Calculated results with some random noise added

Within approximate HSE06, a single Ti atom replacing Zr in the first coordination shell of Ga occupying one Zr site in monoclinic ZrO2 (space group P21/c) is found to have a transition level for -1/-2 relative to the VBM of 4.3 eV.
Within approximate HSE06, the H interstitial directly beside a single Se atom replacing P in zinc-blende InP is found to have a binding energy for E_F pinned at the valence band's top of -0.69 eV.
Within approximate HSE06, substitutional N on the O site directly beside Ge substituting for In in bixbyite In2O3 (space group Ia-3) (remark: the host may rearrange around Ge_In–N_O(+5); Ge_In–N_O(+5) may not be converged) is found to have a pair binding energy (Ge_In(+1) + N_O(+4) → Ge_In–N_O(+5)) of -0.95 eV.
Within approximate HSE06, bismuth at a silicon site paired with nitrogen substituting for silicon in diamond cubic Si (space group Fd-3m) is found to have an energy gain upon Bi_Si(+1) + N_Si(-1) → Bi_Si–N_Si(0) of 1.6 eV.